Surrogate-model predictions

ML-predicted r²SCAN+rVV10 run on R-3m Ti8C5(0001) on P-3m1 ZrS2(0001) (remark: this method failed a lab check: work of separation) finished: separation work = 2.8 J/m^2